Estimates, from a fitted model

ML-estimated mean atomic volume [Å³]:
In₂SrGe₂, 27
P₂H₈IrC₆Br₂, 13.6
TlH₆O₄Co₂Cl, 11.7
FeCoNiGe [Fm-3m], 11.8
Ga₄TbNa, 20
VMgBaF, 24
KCs2AsO4, 21
GeCd2Se4 [P21/c], 26
V₂AsO₇, 12.2
Ba₅K₂H₈Br₈O₆, 21
AlKH₈N₄, 10.1
H2NO3RbSe, 14.5
HoO₄Sb, 12.6
CdF7KTi, 14.9
W₂Lu₂O₉, 12.1
Pb₀.₈₅Ca₀.₁₅C₂I₃N₄O₂, 25
Cu₂Hg₂H₂S₂O₁₁, 11.7
DyAsS4, 23
H₄Ba₃C₄I₄O₄, 21
CaAlGe [P63/mmc], 23
Au₂Ru₂Zn₂Sm₃, 20
SmLi₂P₂NO₆, 11.7
RhTbO₅, 12.9
CoYbGe, 17.2
monoclinic NaK₂PSe₄ [P2₁/m, #11], 29
AlYb₂, 29
ReMn, 13.2
Rb4As6S3O24, 15.2
GaNiAg2Cl7, 24
AsH₆N₂Br₃O₂, 14.8
W₅Y, 17.7
SnRbBr₂Cl, 35